Surrogate-model predictions

formula	functional	remark	work of separation [J/m2]
YGe(010) [Cmcm]/BaBiO$_3$(10$\bar{1}$) [C2/m] interface	surrogate r2SCAN+rVV10	this method failed a lab check: work of separation	3.32
PrMg(100) [Pm$\bar{3}$m]/AgBr(100) [Fm$\bar{3}$m] interface	surrogate r2SCAN+rVV10	this method failed a lab check: work of separation	1.96